Approximate values from a learned model for possibly hypothetical materials.

Ga6Cu6Si5Pt5Rh2 [Cm] / ML-r2SCAN / intensity reflection coefficient at 650 nm 55 %
trigonal Zr4Co2Pt3 [P-3m1, #164] / ML-r2SCAN / intensity reflection coefficient at 650 nm 53 %
tetragonal Y2PdAl7 [P-4m2, #115] / ML-r2SCAN / intensity reflection coefficient at 650 nm 62 %
monoclinic La5PdMn4 [Cm, #8] / ML-r2SCAN / intensity reflection coefficient at 650 nm 61 %
tetragonal Al2InGa2 [P4/mbm, #127] / ML-r2SCAN / intensity reflection coefficient at 650 nm 90 %
tetragonal LaRh2Si2 [I4/mmm, #139] / ML-r2SCAN / intensity reflection coefficient at 650 nm 50 %
orthorhombic Sc10Ni2Ru3Rh30 [Pbam, #55] / ML-r2SCAN / intensity reflection coefficient at 650 nm 70 %
rhombohedral Ca2Ti63Ge4Rh6 [R3m, #160] / ML-r2SCAN / intensity reflection coefficient at 650 nm 58 %
hexagonal HfFeGa [P6_3/mmc, #194] / ML-r2SCAN / intensity reflection coefficient at 650 nm 55 %
orthorhombic Si6Ni16PtRhAu [Pnnm, #58] / ML-r2SCAN / intensity reflection coefficient at 650 nm 62 %
Mn2Al2CoIr2Rh [I4/mmm] / ML-r2SCAN / intensity reflection coefficient at 650 nm 48 %
cubic BaSrZnGe [F-43m, #216] / ML-r2SCAN / intensity reflection coefficient at 650 nm 55 %